Output of a DFT surrogate for real and hypothetical materials

| Formula | Theory | Remark | Electron barrier [eV] |
|---|---|---|---|
| amorphous Si0.6Al0.4O0.72N0.72 on monolayer MoS2 | ML-r2SCAN with hybrid band edges | a learned potential made the glass; this method failed a lab check | 2.17 |
| amorphous Pr1O1.29N0.14 on monolayer MoSe2 | ML-r2SCAN with hybrid band edges | a learned potential made the glass; this method failed a lab check; 4f levels left out | 2.67 |